1. tetragonal NaTl₂NbS₄ [I4̄2m, #121]: ML-r2SCAN+rVV10 shifted to the HSE06 gap birefringence at 589 nm 0.17
2. monoclinic Rb₃La₂BiSe₆ [C2/m, #12]: ML-r2SCAN shifted to the HSE06 gap + spin-orbit coupling birefringence at 589 nm 0.3
3. rhombohedral NaKNi₂F₆ [R3, #146]: ML-r2SCAN+U shifted to the HSE06 gap birefringence at 589 nm 0.003
4. monoclinic Fr₅KRb₅TlI₁₂ [P2₁/c, #14]: ML-r2SCAN+rVV10 shifted to the HSE06 gap birefringence at 589 nm 0.004
5. BaBiS2F [P4/nmm]: ML-r2SCAN+rVV10 shifted to the HSE06 gap birefringence at 589 nm 1.4
6. triclinic Rb₂Sr₅ZrOs₂O₁₃ [P1, #1]: ML-r2SCAN shifted to the HSE06 gap birefringence at 589 nm 0.12
7. monoclinic LiTa₃S₄O₄ [C2/c, #15]: ML-r2SCAN+rVV10 shifted to the HSE06 gap birefringence at 589 nm 0.5
8. SrAlO2(OH) [P21/c]: ML-r2SCAN shifted to the HSE06 gap birefringence at 589 nm 0.019
9. LiCu3Ga4S8 [P3m1]: ML-r2SCAN shifted to the HSE06 gap birefringence at 589 nm 0.16
10. tetragonal Ag₂ScGaSe₄ [I4̄, #82]: ML-r2SCAN+rVV10 shifted to the HSE06 gap birefringence at 589 nm 0.06
11. orthorhombic RbYTiO₄ [Imm2, #44]: ML-r2SCAN shifted to the HSE06 gap birefringence at 589 nm 0.08
12. rhombohedral SrSiH₆ [R3̄m, #166]: ML-r2SCAN shifted to the HSE06 gap birefringence at 589 nm 0.05
13. monoclinic C₁₀H₁₆Cl₄S [C2/c, #15]: ML-r2SCAN+rVV10 shifted to the HSE06 gap birefringence at 589 nm 0.15
14. monoclinic Li₂CrI₄ [C2/m, #12]: ML-r2SCAN+U shifted to the HSE06 gap birefringence at 589 nm 0.15
15. trigonal CsTlUO₄ [P3, #143]: ML-r2SCAN shifted to the HSE06 gap + spin-orbit coupling birefringence at 589 nm 0.07
16. Nb3HgSbXe4F33 [Cc]: ML-r2SCAN+rVV10 shifted to the HSE06 gap birefringence at 589 nm 0.13
17. RbKBiF6 [P-31c]: ML-r2SCAN shifted to the HSE06 gap birefringence at 589 nm 0.020
18. monoclinic Tl₃La₂SbS₆ [C2/m, #12]: ML-r2SCAN shifted to the HSE06 gap + spin-orbit coupling birefringence at 589 nm 0.13
19. monoclinic Ba₂CoSbO₆ [P2₁/m, #11]: ML-r2SCAN+U shifted to the HSE06 gap birefringence at 589 nm 0.18
20. Ba3GaN3 [P63/m]: ML-r2SCAN shifted to the HSE06 gap birefringence at 589 nm 0.6
21. Y2CaPuO6 [P21/c]: ML-r2SCAN shifted to the HSE06 gap birefringence at 589 nm 0.07
22. tetragonal RbSrUO₄ [I4mm, #107]: ML-r2SCAN+U shifted to the HSE06 gap birefringence at 589 nm 0.08
23. monoclinic Tl₂CdUCl₈ [P2/m, #10]: ML-r2SCAN+rVV10 shifted to the HSE06 gap birefringence at 589 nm 0.06
24. tetragonal C₂₄Au₂₀AlCl₄P [I4̄, #82]: ML-r2SCAN+rVV10 shifted to the HSE06 gap birefringence at 589 nm 0.3